According to ML-HSE06+SOC, the AlGaSb (25% Al)–InAlAs (68.75% In) heterointerface grown on In0.875Al0.125As(001) (remark: this method failed a lab check) has a valence-band edge of Al0.25Ga0.75Sb above that of In0.6875Al0.3125As of 0.70 eV. According to ML-HSE06+SOC, the MgSSe (12.5% Se)–GaSb heterointerface grown on AlAs0.75Sb0.25(001) (remark: this method failed a lab check) has a valence-band edge of MgS0.875Se0.125 above that of GaSb of -2.49 eV. At the ML-HSE06+SOC level, ZnS0.25Se0.75/In0.25Ga0.75As0.25P0.25Sb0.5 on InP(001) (remark: this method failed a lab check) shows a valence-band edge of ZnS0.25Se0.75 above that of In0.25Ga0.75As0.25P0.25Sb0.5 of -1.18 eV. According to ML-HSE06+SOC, Al0.25Ga0.75As0.8125P0.1875/In0.4375Al0.5625As on GaSb(001) (remark: this method failed a lab check) has a valence-band edge of Al0.25Ga0.75As0.8125P0.1875 above that of In0.4375Al0.5625As of 0.31 eV. According to ML-HSE06+SOC, the AlPSb (75% Sb)–In0.1875Al0.0625Ga0.75As0.5Sb0.5 heterointerface grown on InP(110) (remark: this method failed a lab check) has a valence-band edge of AlP0.25Sb0.75 above that of In0.1875Al0.0625Ga0.75As0.5Sb0.5 of -0.28 eV. According to ML-HSE06+SOC, In0.3125Ga0.6875As0.375P0.625/Al0.1875Ga0.8125As on InP(001) (remark: this method failed a lab check) has a valence-band edge of In0.3125Ga0.6875As0.375P0.625 above that of Al0.1875Ga0.8125As of -0.12 eV. According to ML-HSE06+SOC, the InP–Hg0.0625Mg0.9375S0.6875Te0.3125 heterointerface grown on InP(001) (remark: this method failed a lab check) has a valence-band edge of InP above that of Hg0.0625Mg0.9375S0.6875Te0.3125 of 0.46 eV. At the ML-HSE06+SOC level, the AlGaP (68.75% Al)–In0.0625Al0.9375As0.3125P0.6875 heterointerface grown on AlP0.9375Sb0.0625(001) (remark: this method failed a lab check) shows a valence-band edge of Al0.6875Ga0.3125P above that of In0.0625Al0.9375As0.3125P0.6875 of -0.07 eV. At the ML-HSE06+SOC level, the Si0.1875Ge0.75Sn0.0625–In0.1875Al0.75Ga0.0625As heterointerface grown on Si0.34375Ge0.65625(001) (remark: this method failed a lab check) shows a valence-band edge of Si0.1875Ge0.75Sn0.0625 above that of In0.1875Al0.75Ga0.0625As of 0.91 eV. At the ML-HSE06+SOC level, the ZnMgS (43.75% Zn)–MgS heterointerface grown on Zn0.4375Mg0.5625S(110) (remark: this method failed a lab check) shows a valence-band edge of Zn0.4375Mg0.5625S above that of MgS of 0.41 eV. At the ML-HSE06+SOC level, the AlGaAs (37.5% Al)–ZnSe heterointerface grown on GaAs(001) (remark: this method failed a lab check) shows a valence-band edge of Al0.375Ga0.625As above that of ZnSe of 0.75 eV. According to ML-HSE06+SOC, Al0.8125Ga0.1875P/GaAs0.75Sb0.25 on GaP(001) (remark: this method failed a lab check) has a valence-band edge of Al0.8125Ga0.1875P above that of GaAs0.75Sb0.25 of -1.62 eV.